Surrogate-model predictions

## Nb₅Si₃(101) (I4/mcm) deposited on Nb₂O₅(100) (C2/c)
ML-r²SCAN+rVV10 results
remark: this method failed a lab check: work of separation
interface separation energy: 2.45 J m-2

## LuPd(100) (Pm-3m) deposited on Nb₃B₂(111) (P4/mbm)
ML-r²SCAN+rVV10 results
interface separation energy: 3.67 J m-2

## Ta₂Ni(101) (I4/mcm) deposited on WC(11-20) (P-6m2)
ML-r²SCAN+rVV10 results
interface separation energy: 5.3 J m-2

## TaN(11-20) (P-6m2) deposited on VNi₃(001) (I4/mmm)
ML-r²SCAN+rVV10 results
interface separation energy: 4.39 J m-2

## Fdd2 Ag2O3(010) on P-31m PbSb2O6(11-20)
ML-r²SCAN+rVV10 results
interface separation energy: 1.82 J m-2

## NbB(010) (Cmcm) deposited on Hf₃Te₂(001) (I4/mmm)
ML-r²SCAN+rVV10 results
interface separation energy: 1.77 J m-2

## W(110) (Im-3m) deposited on TaN(100) (Fm-3m)
ML-r²SCAN+rVV10 results
interface separation energy: 4.09 J m-2

## Mo₂N(100) (I4₁/amd) deposited on TiAl₃(112) (I4/mmm)
ML-r²SCAN+rVV10 results
interface separation energy: 3.24 J m-2